huntite (CaMg3(CO3)4), Ir substitutional on Mg; ML-r²SCAN with HSE06 band edges (remark: further charges may be stable); trap level E_t − E_v (0/-1) 5.02 eV
In1 Ni1 S1 Se1 in Cc, antisite Ni on the In sublattice; ML-r²SCAN with HSE06 band edges (remark: further charges may be stable); trap level E_t − E_v (0/-1) 0.64 eV
Bi1 N1 Sr3 in Pm-3m, N self-interstitial; ML-r²SCAN with HSE06 band edges (remark: further charges may be stable); trap level E_t − E_v (0/-1) 0.71 eV
Al1 Ca4 Nb1 O11 Y2 in R-3m, N substitutional on O; ML-r²SCAN with HSE06 band edges (remark: further charges may be stable); trap level E_t − E_v (0/-1) 1.58 eV
Ba1 Ga2 O14 P4 in P-1, Co substitutional on Ga; ML-r²SCAN with HSE06 band edges (remark: further charges may be stable); trap level E_t − E_v (0/-1) 3.23 eV
Ba1 Li4 N2 in R-3m, Li monovacancy; ML-r²SCAN with HSE06 band edges (remark: further charges may be stable); trap level E_t − E_v (0/-1) 0.46 eV
lithium tetrafluoroaurate in C2/c, interstitial Cu; ML-r²SCAN with HSE06 band edges (remark: further charges may be stable); trap level E_t − E_v (0/-1) 3.90 eV
Al1 Mg3 Sb3 in Pnma, Al monovacancy; ML-r²SCAN with HSE06 band edges (remark: further charges may be stable); trap level E_t − E_v (0/-1) 0.00 eV
Cu6 Ge3 S8 Se4 Zn3 in Cm, Li substitutional on Zn; ML-HSE06 (remark: further charges may be stable); trap level E_t − E_v (0/-1) 0.07 eV
C1 F1 N2 Tb1 in Cmcm, N self-interstitial; ML-HSE06 (remark: further charges may be stable; 4f levels left out); trap level E_t − E_v (0/-1) 2.00 eV
wurtzite-kesterite copper zinc silicon sulfide, Cr substitutional on Zn; ML-HSE06 (remark: further charges may be stable); trap level E_t − E_v (0/-1) 2.06 eV
copper selenophosphate in I-42m, N substitutional on Se; ML-r²SCAN with HSE06 band edges (remark: further charges may be stable); trap level E_t − E_v (0/-1) 0.01 eV
Ge2 Sb4 Sr3 in Cc, Sb self-interstitial; ML-r²SCAN with HSE06 band edges (remark: further charges may be stable); trap level E_t − E_v (0/-1) 0.61 eV
Cs2 Rb1 Ta1 Te4 in I-42m, C substitutional on Cs; ML-r²SCAN+rVV10 with HSE06 band edges (remark: further charges may be stable); trap level E_t − E_v (0/-1) 1.17 eV
barium orthostannate in I4/mmm, Sb substitutional on Sn; ML-HSE06 (remark: further charges may be stable); trap level E_t − E_v (0/-1) 4.00 eV
arsenic trisulfide in P-1, interstitial H; ML-HSE06 (remark: further charges may be stable); trap level E_t − E_v (0/-1) 1.59 eV